A fitted model's guesses for known or invented materials (not calculations):

[ML-r2SCAN+rVV10] amorphous Hf41In40Zn19 oxide (remark: a learned potential made the glass): mass density = 7.84 g/cm^3
[ML-r2SCAN+rVV10] amorphous Ge18Se14Si68 (remark: a learned potential made the glass): mass density = 3.65 g/cm^3
[ML-r2SCAN+rVV10] amorphous Al0.85Si0.12La0.03O1.56 (remark: a learned potential made the glass): mass density = 3.21 g/cm^3
[ML-r2SCAN+rVV10] amorphous Hf81Cu19 oxynitride with 50% N (remark: a learned potential made the glass): mass density = 9.61 g/cm^3
[ML-r2SCAN+rVV10] amorphous Sn83Ge11Zn6 oxide (remark: a learned potential made the glass): mass density = 6.32 g/cm^3
[ML-r2SCAN+rVV10] amorphous Hf0.44Al0.27Ta0.2Si0.09O1.965 (remark: a learned potential made the glass): mass density = 7.11 g/cm^3
[ML-r2SCAN+rVV10] amorphous P0.44Ca0.38Hf0.18O1.84 (remark: a learned potential made the glass): mass density = 3.98 g/cm^3
[ML-r2SCAN] amorphous B25Si65Ta10 (remark: a learned potential made the glass): mass density = 5.38 g/cm^3